Surrogate-model predictions

orthorhombic KAs(001)/orthorhombic Ca3SiO(001) junction / ML-estimated r2SCAN+rVV10 / work of separation: 0.65 J/m²
fcc Rh(111)/trigonal SrMg2Sb2(0001) junction / ML-estimated r2SCAN+rVV10 (remark: this method failed a lab check: work of separation) / work of separation: 2.29 J/m²
SiO2(101) (I-42d)/rhombohedral KErTe2(10-14) junction / ML-estimated r2SCAN+rVV10 / work of separation: 1.67 J/m²
Rh(111) on V2C(111) (ζ-Fe2N structure) / ML-estimated r2SCAN+rVV10 (remark: this method has passed no lab check, and failed one on pairs that react) / work of separation: 4.67 J/m²